Q: What does ML-r²SCAN give for ScY2K3S6 (C2/m)?
A: The mh* is 0.89 mₑ.

Q: What does ML-r²SCAN+U give for Ba6Mg2MnHfMo2O18 (Immm)?
A: The mh* is 3.00 mₑ.

Task: estimate the ML-r²SCAN+rVV10 result for K2MgSiS4 (C2).
Answer: mh* 1.95 mₑ

Q: What does ML-r²SCAN+rVV10, averaged at 300 K give for TaNdBa2O6 (C2/m)?
A: The average hole effective mass is 3.04 mₑ.

Task: estimate the ML-r²SCAN+rVV10 result for Hg2SiS4 (I-42m).
Answer: mh* 1.05 mₑ

Q: What does ML-r²SCAN give for Zr3CuBa2F20 (P1)?
A: The mh* is 23.9 mₑ.

Q: What does ML-r²SCAN give for Ba2Al2SiO7 (P212121)?
A: The mh* is 9.9 mₑ.

Q: What does ML-r²SCAN+rVV10 give for Pb4AsP3 (R-3)?
A: The mh* is 0.68 mₑ.

Task: estimate the ML-r²SCAN result for Ti2La2O5Se2 (I4/mmm).
Answer: mh* 0.72 mₑ

Q: What does ML-r²SCAN+rVV10 give for Al(LiAsO4)(Li2AsO4)·Li2O (P21/c)?
A: The mh* is 7.4 mₑ.

Q: What does ML-HSE06 with spin-orbit coupling where it matters, averaged at 300 K, over all directions give for Mg2OTe (I-42d)?
A: The ⟨mh*⟩ (HSE06) is 0.88 mₑ.

Task: estimate the ML-r²SCAN+rVV10 result for ordered TlI0.875Br0.125Cl2 (R-3m).
Answer: mh* 3.05 mₑ

Task: estimate the ML-r²SCAN result for SnY2CaO6 (R-3).
Answer: mh* 2.02 mₑ

Q: What does ML-r²SCAN+rVV10 give for NpBa2Cs3Se6 (C2/m)?
A: The mh* is 6.5 mₑ.

Q: What does ML-r²SCAN+rVV10 give for LaSb3Te6 (P21/m)?
A: The mh* is 0.75 mₑ.

Task: estimate the ML-r²SCAN result for SrCaSi2Hg2O8 (Ama2).
Answer: mh* 2.75 mₑ

Task: estimate the ML-r²SCAN result for AlMg2LiF8 (P-421m).
Answer: mh* 10.1 mₑ

Q: What does ML-HSE06 with spin-orbit coupling where it matters, averaged at 300 K, over all directions give for Al22Ca3N24 (P-3m1)?
A: The ⟨mh*⟩ (HSE06) is 1.76 mₑ.

Q: What does ML-r²SCAN give for HfCuTlS3 (P-4)?
A: The mh* is 1.50 mₑ.

Q: What does ML-r²SCAN give for SbAsSe2S (P21/c)?
A: The mh* is 1.04 mₑ.

Q: What does ML-r²SCAN+rVV10 give for PaYNaSe4 (Imma)?
A: The mh* is 17.5 mₑ.

Q: What does ML-r²SCAN+rVV10 give for NbAg3Te2Se2 (Cmm2)?
A: The mh* is 0.54 mₑ.

Q: What does ML-r²SCAN give for TeZrO3 (Ibca)?
A: The mh* is 0.98 mₑ.

Q: What does ML-r²SCAN give for AcClF2 (Cmcm)?
A: The mh* is 2.57 mₑ.

Task: estimate the ML-r²SCAN+rVV10 result for RhCuLi2Cl6 (P1).
Answer: mh* 5.9 mₑ

Task: estimate the ML-r²SCAN+rVV10 result for ZnGaAsS (Pmn21).
Answer: mh* 0.40 mₑ

Task: estimate the ML-r²SCAN result for IrLaCl6 (Fm-3m).
Answer: mh* 3.7 mₑ

Task: estimate the ML-r²SCAN+U+rVV10 result for Co3B2O6 (P21212).
Answer: mh* 8.6 mₑ

Task: estimate the ML-r²SCAN+rVV10 result for AgLi2AsS4 (Ibam).
Answer: mh* 1.17 mₑ

Q: What does ML-r²SCAN give for NbLaSrBaO6 (P222)?
A: The mh* is 4.3 mₑ.

Task: estimate the ML-r²SCAN+rVV10 result for Au9Al2Se4F7 (C2/m).
Answer: mh* 0.78 mₑ

Task: estimate the ML-r²SCAN+U+rVV10 result for Tl4Mn2CaK3Br13 (Fmm2).
Answer: mh* 1.88 mₑ